A fitted model's guesses for materials that may not exist (not first-principles results)

| formula | symmetry | system | method | remark | result |
|---|---|---|---|---|---|
| ML ZrS2 on a Pd (111) electrode | - | - | ML-r²SCAN+rVV10 with HSE06 band edges | this method failed a lab check | electron barrier 0.6 eV |
| ZrNi2Si2 deposited on ZnTe (110) | - | - | ML-r²SCAN with HSE06 band edges | this method failed a lab check | electron barrier 1.1 eV |
| Al2Te5 | C2/m | Sb on Te's site | ML-DD-RSH-CAM | further charges may be stable | transition level above valence band (0/-1) 0.8 eV |
| InCl3 | #167 | - | ML-r2SCAN meta-GGA | without LO-TO splitting | top optical phonon 307 cm-1 |
| fcc Ga | - | isolated Al impurity | ML-r2SCAN meta-GGA | - | heat of solution from its element 0.2 eV |
| non-crystalline SnZnInSrOx (Sn:Zn:In:Sr = 49:25:18:8) | - | - | ML-r2SCAN meta-GGA | a learned potential made the glass | static dielectric constant 15 |
| LiGaO2 (010)–NiAl (110) interface | - | - | ML-r²SCAN+rVV10 with HSE06 band edges | - | electron barrier 1.3 eV |
| GaP0.125As0.875/Ga0.875Al0.125P (substrate: GaAs(001)) | - | - | ML-HSE06 + spin-orbit coupling | this method failed a lab check | hole barrier from the first layer into the second 0.3 eV |
| β-Ga1.5In0.5O3/β-Ga2O3 (substrate: β-Ga2O3(010)) | - | - | an ML model of a dielectric-dependent hybrid + spin-orbit coupling | this method failed a lab check | hole barrier from the first layer into the second 0.1 eV |
| RhB2 (1 0 0) | #1 | - | ML-r2SCAN meta-GGA | - | work function 5.1 eV |
| Ir(111) on Sc2O3(110) (bixbyite structure) | - | - | ML-r²SCAN+rVV10 with HSE06 band edges | - | electron barrier 2.8 eV |
| La2Ni3 deposited on BeTe (110) | - | - | ML-r²SCAN with HSE06 band edges | this method failed a lab check | electron barrier 1.2 eV |